Compound  Theory  Remark  Static k value
Hf₂₃.₂Si₉.₁Y₁.₃O₆₆.₄ glass  ML-r2SCAN  a learned potential made the glass  13.7
Zn₄₂.₅Li₁₀O₄₇.₅ glass  ML-r2SCAN  a learned potential made the glass  11.4
amorphous Al45In29Ta26 oxide  ML-r2SCAN  a learned potential made the glass  13.4
Al₂₈.₄La₁₁.₆O₆₀ glass  ML-r2SCAN  a learned potential made the glass  13.5
amorphous Si93B7 oxynitride with 20% N  ML-r2SCAN  a learned potential made the glass  4.48
amorphous P48N30C13H9 at 2.494 g/cm³  ML-r2SCAN  a learned potential made the glass  9.9
Zr₁₆.₁Ti₁₅.₄Ba₂.₇O₆₅.₈ glass  ML-r2SCAN  a learned potential made the glass  24.2
Sn₂₅.₂Zn₄.₉Te₂.₈Zr₂.₁O₆₅ glass  ML-r2SCAN  a learned potential made the glass  15.2
Si₃₅.₃Al₂.₇O₃₇.₃N₂₄.₈ glass  ML-r2SCAN  a learned potential made the glass  5.90
amorphous Al49Mo38Ta13 oxide  ML-r2SCAN  a learned potential made the glass  10.3
Ti₂₁.₁Al₁₁.₃Si₂.₈O₆₄.₈ glass  ML-r2SCAN  a learned potential made the glass  18.1
Hf₁₅.₆Si₉.₁Zr₆.₁Al₃O₆₆.₂ glass  ML-r2SCAN  a learned potential made the glass  13.4